Zn<sub>2</sub>MgTe<sub>3</sub> in Imm2, (130) facet, from the bulk band edges | ML-r2SCAN+rVV10 | ionisation energy 5.6 eV
TlFrCl<sub>3</sub> in Fm-3m, (100) facet, from the bulk band edges | ML-HSE06 hybrid DFT | ionisation energy 5.9 eV
Y2HfO5 in Pnma, (001) surface, from the bulk band edges | ML-HSE06 hybrid DFT | ionisation energy 7.4 eV
TlAgS in Pnma, (101) surface, from the bulk band edges | ML-HSE06 hybrid DFT | ionisation energy 4.4 eV
C11H10N4 in P-1, (112) surface, from the bulk band edges | ML-r2SCAN+rVV10 | ionisation energy 5.7 eV
Al4Zn3Se13 in P1, (01-2) surface, from the bulk band edges | ML-HSE06 hybrid DFT | ionisation energy 6.1 eV
Sn<sub>4</sub>MgNaRbO<sub>10</sub> in P-1, (112) facet, from the bulk band edges | ML-r2SCAN meta-GGA | ionisation energy 7.0 eV
AlAuSe in C2/c, (110) facet, from the bulk band edges | ML-r2SCAN+rVV10 | ionisation energy 5.4 eV